(Al₂O₃)₀.₃₁₆(TiO₂)₀.₂₈₉(GeO₂)₀.₂₆₃(SrO)₀.₁₃₂ glass by ML-r2SCAN+rVV10 (remark: a learned potential made the glass) → formation energy relative to the pure elements -2.93 eV per atom
non-crystalline Co₇₀Ta₂₃Zr₇ (at.%) by ML-r2SCAN meta-GGA (remark: a learned potential made the glass) → formation energy relative to the pure elements 0.01 eV per atom
Si₃₈Sb₂₂Te₄₀ glass (at.%) by ML-r2SCAN+rVV10 (remark: a learned potential made the glass) → formation energy relative to the pure elements 0.08 eV per atom
Ta₂₉Sb₁₈S₅₃ glass (at.%) by ML-r2SCAN+rVV10 (remark: a learned potential made the glass) → formation energy relative to the pure elements -0.72 eV per atom
Ge₁₆As₄₅Sb₆Te₃₃ glass (at.%) by ML-r2SCAN+rVV10 (remark: a learned potential made the glass) → formation energy relative to the pure elements 0.09 eV per atom
amorphous Zr76Bi24 oxide by ML-r2SCAN+rVV10 (remark: a learned potential made the glass) → formation energy relative to the pure elements -3.17 eV per atom
(Ga₂O₃)₀.₉₂(Ta₂O₅)₀.₀₈ glass by ML-r2SCAN+rVV10 (remark: a learned potential made the glass) → formation energy relative to the pure elements -2.11 eV per atom
amorphous In51Mo49 oxide by ML-r2SCAN+rVV10 (remark: a learned potential made the glass) → formation energy relative to the pure elements -2.10 eV per atom
(SiO₂)₀.₉₃₆(Al₂O₃)₀.₀₄₈(B₂O₃)₀.₀₁₆ glass by ML-r2SCAN+rVV10 (remark: a learned potential made the glass) → formation energy relative to the pure elements -2.97 eV per atom
non-crystalline Co₆₆Cr₇B₂₇ (at.%) by ML-r2SCAN meta-GGA (remark: a learned potential made the glass) → formation energy relative to the pure elements 0.02 eV per atom
As₁₁Te₂₇Se₆₂ glass (at.%) by ML-r2SCAN+rVV10 (remark: a learned potential made the glass) → formation energy relative to the pure elements 0.08 eV per atom
Si₀.₈₉Al₀.₁₁O₀.₅₃N₀.₉₄₃ glass by ML-r2SCAN+rVV10 (remark: a learned potential made the glass) → formation energy relative to the pure elements -1.68 eV per atom